Estimates, from a fitted model

# ML-estimated formation enthalpy [eV/atom]; ML-estimated Young's modulus [GPa]; ML-estimated bulk modulus [gigapascals]; ML-estimated highest phonon frequency [cm⁻¹]; ML-estimated T_m [K]
Mn₂.₁₅Ir₅B₁.₉₂Zr₀.₀₈ is -0.36 270 261 499 1816
Dy5Co4Ge14 is -0.58 140 105 294 1322
Co2O is -0.69 120 163 467 1550
Nd₀.₅La₀.₅CoO₂.₉₈₂ (Pnma, No. 62) is -2.6 200 158 682 1967
Rb₂Ni₃O₄ is -1.3 57 51 676 1496
Rb₂MgCl₄ is -2.3 27 23.1 305 857
Rh7C3 is 0.01 230 249 649 1569
AuPt3 is 0.04 170 253 179 1656